{"formula": "Y3BiO3", "sg": "C2/m", "case": "N_O", "xc": "ML-r2SCAN with HSE06 band edges", "remark": "further charges may be stable", "transition level above valence band (+1/0) [eV]": 0.01}